Surrogate-model predictions

ML-HSE06 gives C replacing O next to Be replacing Si in alpha-quartz SiO$_{2}$ in P3$_{2}$21, No. 154 a binding energy (positive if they attract) (Be_Si(-2) + C_O(-2) → Be_Si–C_O(-4)) of -3.37 eV.

estimated HSE06 gives Y replacing Al next to C replacing Al in theta-Al$_{2}$O$_{3}$ a binding energy (positive if they attract) (C_Al(-1) + Y_Al(0) → C_Al–Y_Al(-1)) of 0.64 eV.

estimated HSE06 gives a Co interstitial next to a C interstitial in Si a binding energy (positive if they attract) (Fermi level at the conduction band's bottom) of 1.7 eV.

ML-HSE06 gives a vanadium interstitial next to a Be interstitial in monoclinic HfO$_{2}$ a binding energy (positive if they attract) (Be_i(+2) + vanadium_i(0) → Be_i–vanadium_i(+2)) of 0.36 eV.

estimated HSE06 predicts that Zn replacing Mg next to F replacing O in MgO has a binding energy (positive if they attract) (between neutral defects) of 1.17 eV.

ML-predicted HSE06 predicts that a Na interstitial next to Hf replacing In in InGaZnO$_{4}$ in P2/m, No. 10 (an ordered alloy) has a binding energy (positive if they attract) (between neutral defects) of -0.23 eV.

ML-estimated HSE06 predicts that C replacing O next to Ba replacing Zr in monoclinic ZrO$_{2}$ has a binding energy (positive if they attract) (Ba_Zr(-2) + C_O(+6) → Ba_Zr–C_O(+4)) of 3.61 eV.

ML-predicted HSE06 predicts that a Ga vacancy next to W replacing Ga in GaSb has a binding energy (positive if they attract) (W_Ga(+1) + v_Ga(-3) → W_Ga–v_Ga(-2)) of 0.74 eV.

ML-estimated HSE06 predicts that a F interstitial next to Ti replacing Ga in GaN has a binding energy (positive if they attract) (between neutral defects) of 3.15 eV.

estimated HSE06 predicts that a C interstitial next to Ti replacing Si in β-Si$_{3}$N$_{4}$ has a binding energy (positive if they attract) (Fermi level at mid-gap) of 0.83 eV.

ML-predicted HSE06 predicts that Cd on Al's site next to Ta on Al's site in wurtzite AlN in P63mc has a binding energy (positive if they attract) (Cd_Al(-1) + Ta_Al(0) → Cd_Al–Ta_Al(-1)) of 0.21 eV.

ML-estimated HSE06 gives Si replacing Ga next to Mo replacing Ga in monoclinic Ga$_{2}$O$_{3}$ a binding energy (positive if they attract) (Mo_Ga(+3) + Si_Ga(+1) → Mo_Ga–Si_Ga(+4)) of -0.87 eV.